{"formula": "Li₇Sc₇FeSe₂S₁₄", "sg": "P1", "xc": "ML-HSE06", "estimated bandgap energy [eV]": 0.91}
{"formula": "Zn₂₄Ga₂₃SbO₂₄N₂₄", "sg": "Cm", "xc": "ML-HSE06", "estimated bandgap energy [eV]": 1.57}
{"formula": "Mg₂InBiS₅", "sg": "Imm2", "xc": "ML-HSE06", "estimated bandgap energy [eV]": 1.82}
{"formula": "LiHo₃GeS₇", "sg": "P6₃", "xc": "ML-HSE06", "remark": "4f levels left out", "estimated bandgap energy [eV]": 3.04}
{"formula": "Hg₃SiS₂I₆", "sg": "P3̄m1", "xc": "an ML model of an optimally tuned hybrid with spin-orbit coupling", "estimated bandgap energy [eV]": 2.71}
{"formula": "Rb₂Ba₂GeB₂Se₁₀", "sg": "P2₁/m", "xc": "ML-HSE06", "estimated bandgap energy [eV]": 2.25}
{"formula": "K₅H₈NClO₂", "sg": "P1̄", "xc": "ML-HSE06", "estimated bandgap energy [eV]": 4.94}
{"formula": "BaHf(SO₄)₃", "sg": "R3c", "xc": "ML-HSE06", "estimated bandgap energy [eV]": 6.81}
{"formula": "Rb₂Zn₂ZrSeS₄", "sg": "Cmcm", "xc": "ML-HSE06", "estimated bandgap energy [eV]": 1.20}
{"formula": "BiLaO₃", "sg": "Pcca", "xc": "ML-DD-RSH-CAM with spin-orbit coupling", "estimated bandgap energy [eV]": 3.93}
{"formula": "Cd4Te3Se", "sg": "P3m1", "xc": "ML-DD-RSH-CAM with spin-orbit coupling", "estimated bandgap energy [eV]": 1.36}
{"formula": "Ga7AlSb4As4", "sg": "P-1", "xc": "ML-HSE06", "estimated bandgap energy [eV]": 1.00}